Machine-learning estimates, not calculations

CoGe2(110) (Cmce)/NbB(010) (Cmcm) interface; ML-predicted r²SCAN+rVV10; work of interfacial separation: 4.45 J/m2
Ir2P(111) (Fm-3m)/Pt(100) (Fm-3m) interface; ML-predicted r²SCAN+rVV10; work of interfacial separation: 4.06 J/m2
Au(110) (Fm-3m)/PbF4(001) (I4/mmm) interface; ML-predicted r²SCAN+rVV10 (remark: this method failed a lab check: work of separation); work of interfacial separation: 0.92 J/m2
F-43m ZnTe(110) on F-43m HoNiSb(110); ML-predicted r²SCAN+rVV10; work of interfacial separation: 1.52 J/m2
InAs(111)A (F-43m)/Cs2O(0001) (R-3m) interface; ML-predicted r²SCAN+rVV10; work of interfacial separation: 0.32 J/m2
Ce(001)/IrO2(110) interface; ML-predicted r²SCAN+rVV10 (remark: this method has passed no lab check, and failed one on pairs that react); work of separation (WoS): 5.55 J/m2
AlInAs2(100) (P-4m2) [zincblende (110)]/Bi2Al4O9(100) (Pbam) interface; ML-predicted r²SCAN+rVV10; work of interfacial separation: 1.35 J/m2
ThNi2(10-10) (P6/mmm)/ScRh3(100) (Pm-3m) interface; ML-predicted r²SCAN+rVV10; work of interfacial separation: 5.11 J/m2
Pt2Si(100) (I4/mmm)/AgInS2(110) (I-42d) interface; ML-predicted r²SCAN+rVV10 (remark: this method failed a lab check: work of separation); work of interfacial separation: 1.27 J/m2
Fm-3m PbS(110) on F-43m NbFeSb(110); ML-predicted r²SCAN+rVV10; work of interfacial separation: 2.1 J/m2
TiH2(101) (I4/mmm)/TaAs(101) (I4_1md) interface; ML-predicted r²SCAN+rVV10; work of interfacial separation: 2.04 J/m2
P-3m1 Ta2C(10-10) on Pmc21 AlGaN2(110) [wurtzite (10-10)]; ML-predicted r²SCAN+rVV10 (remark: this method failed a lab check: work of separation); work of interfacial separation: 4.49 J/m2